- Rb2S in Fm-3m, #225, (1 1 1) face, from the bulk band edges: ML-HSE06 E_vac − E_VBM 3.44 eV
- junction between ZnCdS (62.5% Zn) and CdSSe (6.25% Se) (substrate: InP(001)): ML-HSE06 + SOC (remark: this method failed a lab check) barrier height for electrons going from Zn0.625Cd0.375S to CdS0.9375Se0.0625 -0.45 eV